Estimated by a model fitted to DFT

Pb(111)/SrMg2Sb2(10-11) interface by surrogate r2SCAN+rVV10 (remark: this method failed a lab check: work of separation) -> work of separation 0.61 J/m²
P63/mcm Zr5Al3C(10-11) on Immm CsO(011) by surrogate r2SCAN+rVV10 (remark: this method failed a lab check: work of separation) -> work of separation 0.81 J/m²